Within ML-r2SCAN+rVV10, Ba1 Hf1 S6 U1 (space group #163) is found to have a distance to the next valence band of 0.016 eV.

Within ML-r2SCAN+rVV10, C12H8Ag2ZnN8 (space group #65) is found to have a distance to the next valence band of 0.003 eV.

Within ML-r2SCAN+rVV10, Ag1 I2 In1 (space group #12) is found to have a distance to the next valence band of 0.471 eV.

Within ML-DFT-r2SCAN, TaOCl3 (space group P63/m) is found to have a distance to the next valence band of 0.000 eV.

C3 O9 Ra2 Rb2 (space group #146) was studied in ML-DFT-r2SCAN, where its distance to the next valence band equals 0.012 eV.

Within ML-r2SCAN+rVV10, H13 O1 Sc1 Se18 (space group #15) is found to have a distance to the next valence band of 0.003 eV.

Bi2 Cs8 Te1 (space group #71) was studied in ML-r2SCAN+rVV10, where its distance to the next valence band equals 0.019 eV.

C14H14O2 (space group P-1) was studied in ML-r2SCAN+rVV10, where its distance to the next valence band equals 0.104 eV.